Estimates, from a fitted model

For each compound: ML-estimated fundamental band gap [electronvolts]; ML-estimated characteristic Debye temperature [K]; ML-estimated formation enthalpy [eV/atom]; ML-estimated Young modulus [GPa]; ML-estimated thermal conductivity [W/(m K)]
Sc2Si1.8Ge0.2O7 = 6.23 719 -3.46 230 6.8
Eu2B0.08C0.92N2Cl2 = 2.76 226 -1.77 46 2.2
V2ZnAg0.1Pb0.9O7 = 2.31 316 -2.07 75 1.5
Cs3NaSn3Se8 = 2.13 133 -0.92 22 0.43
rhombohedral BiKSe3 [R-3, #148] = 1.15 150 -0.60 27 0.74
SnGeBr2O = 2.65 161 -1.02 26 0.79
Pt2Lu2O7 = 2.03 375 -2.19 230 6.1
Cu2ZnBa2S2O2 = 2.59 294 -1.72 110 1.6
SrNi0.7Cu0.3SeF = 1.26 260 -2.16 90 1.8
Li3P6.9Pt0.1 = 1.79 411 -0.46 56 4.0
CsSbTe2PdS8 = 1.74 181 -0.34 29 0.9
SrScPdSe3 = 1.24 229 -1.61 70 1.5
Eu2GeO4 = 2.32 332 -2.87 100 3.0
VAgI1.92Br0.08O8 = 2.21 254 -0.82 53 0.9
KCsI3 = 3.19 95.0 -1.48 10 0.53
BiLi2CsS3 = 2.09 195 -1.10 32 0.60
La3Mn2NO11 = 2.27 396 -2.68 130 2.3
cubic In1.94Bi0.06HgS4 [Fd-3m, #227] = 1.74 205 -0.62 57 1.7
Hf2ZrBa3O9 = 4.88 493 -3.72 250 5.1
RbBaAs = 1.05 150 -0.90 25 0.8
orthorhombic ZnBa2P2 [Cmc2_1, #36] = 1.32 246 -1.05 59 1.3
TlSb3F10 = 4.81 193 -2.33 29 0.70
Cs2CaP2O7 [P21/c] = 7.06 317 -2.85 57 1.2
Ti0.1V0.9TeO4 = 2.04 370 -1.84 100 1.7